crystal  symmetry  theory  modulus of rigidity [GPa]
La4CrS7  P1  ML-r2SCAN meta-GGA  31.0